{"formula": "B4N6TeZn4", "sg": "#63", "case": "(131) facet", "xc": "ML-r2SCAN", "ionization potential (IP) [eV]": 5.1}
{"formula": "glassy Ge12As49Sb14Te25 (at.%)", "xc": "ML-r2SCAN+rVV10", "remark": "a learned potential made the glass", "density (d) [g/cm³]": 5.4}
{"formula": "monolayer ZrS3 on Ag(111)", "xc": "ML-r2SCAN+rVV10", "ideal work of separation (unrelaxed) [J m⁻²]": 0.7}
{"formula": "Cu4PbPt8", "sg": "#139", "case": "(110) facet", "xc": "ML-r2SCAN", "surface energy σ [J m⁻²]": 1.5}
{"formula": "Cd (0001) in contact with NaTaO3 (010)", "xc": "ML-r2SCAN+rVV10", "remark": "this method failed a lab check", "work of separation [J m⁻²]": 0.5}
{"formula": "AgCu3", "sg": "Pm-3m", "xc": "ML-r2SCAN", "intrinsic resistivity at 300 K [uOhm cm]": 2.5}
{"formula": "InP (110) covered by ScCo", "xc": "ML-r2SCAN", "interfacial energy γ [J m⁻²]": -0.6}
{"formula": "O6SrTiY2", "sg": "#14", "xc": "ML-r2SCAN", "modulus of elasticity in shear [GPa]": 74}